Fe(110) coating on X1 oxyorthosilicate-type La₂SiO₅(100) | ML-r2SCAN+rVV10 with HSE06 band edges | Schottky barrier height for electrons: 2.27 eV
Cu₂HgSiTe₄(001) [I4̄2m] on top of LaZn₅(112̄1) [P6/mmm] | ML-r2SCAN+rVV10 (remark: this method failed a lab check) | work of separation (WoS): 1.36 J m-2
IrRh₁₁Si₁₂ (No. 123) | ML-r2SCAN, quasi-harmonic to first order | r²SCAN orientation-averaged coefficient of linear thermal expansion at 300 K: 9.9 ppm/°C
HoTa₃₅Si₁₈ (No. 1) | ML-DFT-r2SCAN | incompressibility: 217 GPa